{"formula": "monoclinic ScBiO₃", "xc": "ML-r²SCAN", "mean lattice thermal conductivity with one isotope of each element at 300 K by the Boltzmann equation in r2SCAN [W/(m K)]": 2.28}
{"formula": "Be₂FeC₆N₆", "sg": "P-31m, #162", "case": "at 300 kelvin", "xc": "ML-r²SCAN", "isotopically pure lattice thermal conductivity [W/(m K)]": 5.1}
{"formula": "Mo₄Sr₂BaO₈Te", "sg": "P2₁/m, #11", "case": "temperature: 300", "xc": "ML-r²SCAN", "mean lattice thermal conductivity with one isotope of each element at 300 K by the Boltzmann equation in r2SCAN [W/(m K)]": 4.9}
{"formula": "Ti₂ZrZn₃N₆", "sg": "Pna2₁, #33", "xc": "ML-r2SCAN+rVV10", "mean lattice thermal conductivity with one isotope of each element at 300 K by the Boltzmann equation in r2SCAN [W/(m K)]": 12.4}